Approximate values: calculated results with some random noise added.

Applied to the V<sub>Zn</sub>–V<sub>Zn</sub> complex in cubic zinc(II) selenide (remark: v_Zn–v_Zn can rearrange into a lower defect), approximate HSE06 hybrid DFT gives the trap depth E<sub>c</sub> − E<sub>t</sub> (3−/4−) as about 0.17 eV.
For the La<sub>Sr</sub>–Nb<sub>Ti</sub> complex in tetragonal strontium titanium oxide (remark: sensitive to the host's soft mode; the perfect host can distort, which the reference lacks), the pair binding energy (n-type limit, E<sub>F</sub> = E<sub>c</sub>, > 0 is attractive) at the approximate HSE06 hybrid DFT level of theory is -0.20 eV.
Modelling Se in place of Ge or Si at the interface of Si0.75Ge0.25 on Si(110) (1.19×10¹⁴ per cm²) (remark: the alloy is an ordered stand-in) with approximate r2SCAN meta-GGA, one finds that the interfacial segregation energy relative to bulk Si<sub>0.75</sub>Ge<sub>0.25</sub> is about 0.0 eV.
For reference, the approximate HSE06+SOC segregation energy relative to the bulk for Al_Si at the a-Ti<sub>0.50</sub>Si<sub>0.50</sub>/Si contact (plane 5, site 3, 4 Si neighbours, wide sample 3) is -1.11 eV.
In the case of iridium containing dissolved indium at 400 kelvin, the grain boundary segregation free energy from approximate r2SCAN meta-GGA is about -0.72 eV.
Note on zirconium carbide/gallium nitride (0001) (remark: this method failed its lab check): barrier height Φ<sub>Bp</sub> with approximate r2SCAN with HSE06 band edges is 2.26 eV.
For In0.8125Al0.1875As0.0625P0.9375/InP on InP(001), we find the approximate HSE06+SOC VBM of the first layer relative to the second layer to be -0.26 eV.
[approximate PBE0] The pair binding energy (In<sub>Ga</sub><sup>0</sup> + N<sub>O</sub><sup>0</sup> → (In<sub>Ga</sub>–N<sub>O</sub>)<sup>0</sup>, > 0 is attractive) for the In<sub>Ga</sub>–N<sub>O</sub> complex in beta-gallia is about -0.25 eV.
Using approximate r2SCAN (Ansatz, on VASP's structure, k points: 4), we find that the segregation energy relative to the bulk for silicon contacted by amorphous Ti<sub>0.33</sub>Si<sub>0.67</sub> (sample 3) with As in place of Si at site 1 of plane 4 (4 neighboring Si atoms) is about -0.34 eV.
Modelling a-Si<sub>0.9</sub>Al<sub>0.1</sub>O<sub>1.42</sub>N<sub>0.35</sub> on top of 4H-SiC (remark: a learned potential made the glass; this method failed a lab check: barrier for electrons) with approximate r2SCAN with hybrid band edges, one finds that the CBM of the insulator relative to the semiconductor is 2.04 eV.
Estimated VBM of the first layer relative to the second layer for the In<sub>x</sub>Ga<sub>1−x</sub>P (x = 0.5625)/In<sub>x</sub>Al<sub>1−x</sub>P (x = 0.5) heterojunction, (001) orientation, at the in-plane lattice constant of Al<sub>0.9375</sub>Ga<sub>0.0625</sub>As (approximate HSE06+SOC): about 0.5 eV.
With approximate HSE06 hybrid DFT, the E<sub>seg</sub> (from bulk Ge) for Sn in place of Ge or Si at the interface of Ge on Si(001) (1.69×10¹⁴ per cm²) is -0.06 eV.
Here the migration barrier for 3D diffusion for Ge diffusing interstitially in diamond-cubic carbon (q = +2) is given by approximate r2SCAN meta-GGA as about 5.21 eV.
Applied to Au diffusing interstitially in zinc-blende gallium(III) phosphide (q = +1), approximate HSE06 hybrid DFT gives the migration barrier for 3D diffusion as about 0.5 eV.
The VBM of the first layer relative to the second layer for the β-(Al<sub>x</sub>Ga<sub>1−x</sub>)<sub>2</sub>O<sub>3</sub> (x = 0.625)/β-(Al<sub>x</sub>Ga<sub>1−x</sub>)<sub>2</sub>O<sub>3</sub> (x = 0.125) heterojunction, (001) orientation, at the in-plane lattice constant of β-Al<sub>1.25</sub>Ga<sub>0.75</sub>O<sub>3</sub> (remark: this method failed a lab check: barrier for holes), according to approximate dielectric-dependent hybrid+SOC, is about -0.3 eV.
Property: reversible work per unit area to separate the interface into two free surfaces; system: a film of CuAu(101) on titanium dioxide (001) (anatase structure) (remark: this method failed a lab check: a work of adhesion's change between two substrates); approximate r2SCAN+rVV10 value: 0.39 J/m².
